A fitted model's guesses for real and hypothetical materials.

ML-r²SCAN with HSE06's shift gives amorphous Hf20.3Zn13.4B2.7Ti1.9O61.8 (remark: a learned potential made the glass; this method failed a lab check) an estimated band gap energy by the Tauc method of 4.49 eV.